1. BaAg2BiAs (P4/nmm), (101)-oriented surface: an ML model of the study of adsorption in HSE06 (starting from r²SCAN+rVV10's structures) hydrogen adsorption energy calculated with the HSE06 hybrid functional 0.0 eV
2. MgBr2·2H2O (C2/m): ML-r²SCAN+rVV10 me* 0.4 m0
3. InOI (Pmmn): ML-r²SCAN+rVV10 incompressibility 34 GPa
4. TiRhCd2 (Cmcm), (110)-oriented surface: ML-r2SCAN work function Φ 4.0 eV
5. CdZnTeS5 (C2/c): ML-r2SCAN me* 0.5 m0
6. C12H11IO (P-1): ML-r²SCAN+rVV10 estimated band gap Eg 3.0 eV
7. amorphous Si73La27 oxynitride with 65% N: ML-r²SCAN+rVV10 (remark: a learned potential made the glass) mass per unit volume 4.1 g/cc
8. Al0.7B0.3O0.6N0.6 on top of 4H-SiC: ML-r²SCAN with hybrid band edges (remark: a learned potential made the glass; this method failed a lab check) conduction band discontinuity (Al0.7B0.3O0.6N0.6 relative to 4H-SiC) 1.1 eV
9. orthorhombic perovskite-structured NaTaO3(010)/W(110) interface: ML-r²SCAN+rVV10 (remark: this method failed a lab check) W_sep 0.9 J m-2
10. Pr2Bi2SeS (Pnma): ML-r²SCAN+rVV10 (remark: 4f levels left out) estimated band gap Eg 0.0 eV
11. NiSrAl2Ge2N6 (Pmc21): ML-HSE06 ΔEf -0.7 eV per atom
12. Ti-ended aluminium diboride-structured TiB2(0001)/Pb(111) interface: ML-r²SCAN+rVV10 (remark: this method failed a lab check) W_sep 2.9 J m-2
13. K2Se3 (Pnma), Se vacancy (V(Se)), in the growth that favours it most: ML-r²SCAN+rVV10 with HSE06 band edges (remark: further charges may be stable) formation energy with the Fermi level at midgap 0.4 eV
14. V4WRu (P4/mmm), (101)-oriented surface: ML-r2SCAN work function Φ 3.8 eV
15. anti-anatase-structured Mo2N(001)/Sr(111) interface: ML-r²SCAN+rVV10 (remark: this method failed a lab check) W_sep 1.8 J m-2
16. VRh on BP(110): ML-r2SCAN specific interface energy γi 1.1 J m-2